Estimates, from a fitted model

For each compound: ML-estimated volume per atom [Å³/atom]; ML-estimated formation enthalpy [eV/atom]; ML-estimated bulk modulus B [GPa]
VH7C5S4N2Cl, 13.7 -0.17 13.6
SiSbO2NF2, 15.5 -2.1 24.3
AlHg7Te6Cl5, 30 -0.55 27.2
Pr2Ni, 26 -0.22 43.0
Ba0.85In0.15BiBS4, 24 -1.0 26.6
CuH5Zr3OBrN3, 12.7 -1.2 56
PRuClF3, 18.0 -1.7 13.6
Al0.99Ge0.01 (space group Fm-3m), 16.6 -0.06 77
Tl2Ag2GeS4 (space group Ibam), 24 -0.34 29.1
Cr2TeH2SO9, 11.3 -1.7 61
DyMg1.94Au0.06 (space group P63/mmc), 26 -0.14 45.6
HoI3O9, 15.1 -1.0 45.1
La0.8Ce0.2Al2Cu2 (space group I4/mmm), 18.4 -0.40 86
Tb-In-Ir compound TbIn5Ir (space group P4/mmm), 23 -0.47 84
NaZnGeHO4, 12.5 -1.8 60
Zn2GeSe4 (space group P21/m), 24 -0.64 43.4